Estimates, from a fitted model

# ML-estimated average atomic volume [Å³ per atom]; ML-estimated polycrystalline bulk modulus [GPa]; ML-estimated highest optical mode frequency [cm-1]; ML-estimated formation enthalpy [eV/at.]; ML-estimated thermal conductivity [W/(m K)]
DyAgSe2 25 56 187 -1.4 0.87
K2GeSe3 31 16.5 313 -1.0 0.94
Cd0.39Zn0.61Se [F-43m] 25 59 219 -0.79 3.49
Bi0.44Sb1.56YO4Cl 16.2 74 615 -2.2 1.49
H5C5BrNClO4 12.1 11.7 3319 -0.45 1.49
MgSnPt2 16.5 158 251 -0.71 50
RuTl2N3Cl3O5 19.1 16.6 1427 -0.48 0.82
Sn2Se2SCl [Pbca] 27 25.8 328 -0.60 0.78
PbHfO2.95B0.05 [Pbam] 14.0 124 822 -2.7 1.96
BH4C4Cl3N2 13.8 9.6 3304 -0.27 2.40
CrLa2Se2O10 13.8 88 893 -2.2 2.22
CoY2SrO5 13.1 136 724 -3.1 2.25
GaNa5Se4 25 26.4 270 -1.2 1.32
CoK5H5N6IO 16.6 22.7 2658 -0.53 1.16
CaZnP2O7 [P-1] 11.6 78 1211 -2.7 2.00
RbLi2(SeH)3 21 14.5 2179 -0.78 1.36
Sc6CaSi7O24 [P2_1/m] 11.7 154 1076 -3.5 5.5
Cs1.2Li0.8P2H2O7 14.0 24.3 2135 -2.2 0.92
V2As0.47S0.53C 11.7 198 651 -0.70 19.2
Rb8H7BrFBO 23 17.0 1699 -1.0 0.78
PdN0.4S1.6 [Pbca] 18.2 45.3 916 -0.10 12.4
C10H4Cl2N2Se 13.1 12.5 3224 0.11 2.52
LuP0.2As0.8S4 23 41.0 507 -1.0 1.90
Sn7Mn 25 52 171 -0.06 12.7